Neural-network predictions for known or invented materials (not first-principles results)

Calculations on amorphous As67Se24Te9 with ML-r²SCAN+D3 (remark: a learned potential made the glass) yield an energy of formation of 0.08 eV/atom.

With ML-r²SCAN+D3, we obtain for Se0.78Si0.22 glass (remark: a learned potential made the glass) an energy of formation of -0.23 eV/atom.

With ML-r²SCAN+D3, we obtain for amorphous As30Se9S61 (remark: a learned potential made the glass) an energy of formation of -0.03 eV/atom.

Calculations on Se0.61Ge0.22As0.17 glass with ML-r²SCAN+D3 (remark: a learned potential made the glass) yield an energy of formation of -0.12 eV/atom.

With ML-r²SCAN, we obtain for amorphous Si86Sc14 oxynitride with 18% N (remark: a learned potential made the glass) an energy of formation of -2.61 eV/atom.

With ML-r²SCAN+D3, we obtain for S0.43Sb0.38Se0.19 glass (remark: a learned potential made the glass) an energy of formation of -0.20 eV/atom.

Calculations on amorphous As20Ga27Sb8Se45 with ML-r²SCAN+D3 (remark: a learned potential made the glass) yield an energy of formation of -0.35 eV/atom.

Calculations on silicon tantalum oxynitride glass (Si0.9Ta0.1O1.248N0.535) with ML-r²SCAN (remark: a learned potential made the glass) yield an energy of formation of -2.24 eV/atom.

With ML-r²SCAN, we obtain for amorphous Se65Sc35 oxynitride with 9% N (remark: a learned potential made the glass) an energy of formation of -2.08 eV/atom.

With ML-r²SCAN, we obtain for silicon hafnium oxynitride glass (Si0.83Hf0.17O1.405N0.396) (remark: a learned potential made the glass) an energy of formation of -2.48 eV/atom.

Calculations on Mg0.52Si0.43Al0.05O1.45 glass with ML-r²SCAN (remark: a learned potential made the glass) yield an energy of formation of -2.94 eV/atom.

With ML-r²SCAN, we obtain for Si0.55Al0.21Ti0.19Y0.05O1.87 glass (remark: a learned potential made the glass) an energy of formation of -3.03 eV/atom.

With ML-r²SCAN+D3, we obtain for Se0.56Te0.3Ga0.14 glass (remark: a learned potential made the glass) an energy of formation of -0.13 eV/atom.

Calculations on silicon yttrium oxynitride glass (Si0.59Y0.41O1.134N0.441) with ML-r²SCAN (remark: a learned potential made the glass) yield an energy of formation of -2.73 eV/atom.

With ML-r²SCAN+D3, we obtain for S0.47Te0.34Ga0.19 glass (remark: a learned potential made the glass) an energy of formation of -0.29 eV/atom.

With ML-r²SCAN+D3, we obtain for amorphous Ge24Si11Te37As28 (remark: a learned potential made the glass) an energy of formation of 0.06 eV/atom.

With ML-r²SCAN, we obtain for amorphous Ta64Si36 oxynitride with 10% N (remark: a learned potential made the glass) an energy of formation of -2.71 eV/atom.

With ML-r²SCAN+D3, we obtain for As0.36Ga0.32Si0.17Te0.15 glass (remark: a learned potential made the glass) an energy of formation of -0.22 eV/atom.

With ML-r²SCAN, we obtain for Y0.4Ti0.31Si0.29O1.8 glass (remark: a learned potential made the glass) an energy of formation of -3.33 eV/atom.

Calculations on amorphous Si74Al21Y5 oxide with ML-r²SCAN (remark: a learned potential made the glass) yield an energy of formation of -2.99 eV/atom.

Calculations on Si0.75Sr0.21Ti0.04O1.79 glass with ML-r²SCAN (remark: a learned potential made the glass) yield an energy of formation of -3.02 eV/atom.

With ML-r²SCAN+D3, we obtain for amorphous Ge33Al1S66 (remark: a learned potential made the glass) an energy of formation of -0.28 eV/atom.

With ML-r²SCAN+D3, we obtain for Se0.57Ge0.17As0.17Ga0.09 glass (remark: a learned potential made the glass) an energy of formation of -0.21 eV/atom.

Calculations on Si0.57Mg0.19Al0.17Sc0.07O1.69 glass with ML-r²SCAN (remark: a learned potential made the glass) yield an energy of formation of -3.00 eV/atom.

Calculations on Ge0.48Te0.36Se0.16 glass with ML-r²SCAN+D3 (remark: a learned potential made the glass) yield an energy of formation of 0.00 eV/atom.

With ML-r²SCAN, we obtain for Si0.55La0.29Sr0.16O1.7 glass (remark: a learned potential made the glass) an energy of formation of -3.26 eV/atom.

Calculations on amorphous As26Si15Ge14S45 with ML-r²SCAN+D3 (remark: a learned potential made the glass) yield an energy of formation of -0.28 eV/atom.

With ML-r²SCAN, we obtain for SiTiOx glass (Si:Ti = 97:3) (remark: a learned potential made the glass) an energy of formation of -2.92 eV/atom.

With ML-r²SCAN+D3, we obtain for Si0.24Se0.24Te0.22Sb0.15Ge0.15 glass (remark: a learned potential made the glass) an energy of formation of -0.04 eV/atom.

Calculations on As0.32Te0.31S0.19Si0.12Se0.06 glass with ML-r²SCAN+D3 (remark: a learned potential made the glass) yield an energy of formation of -0.08 eV/atom.

Calculations on Se0.73Ge0.17S0.1 glass with ML-r²SCAN+D3 (remark: a learned potential made the glass) yield an energy of formation of -0.06 eV/atom.

With ML-r²SCAN+D3, we obtain for amorphous Si14As6Te61Se19 (remark: a learned potential made the glass) an energy of formation of -0.02 eV/atom.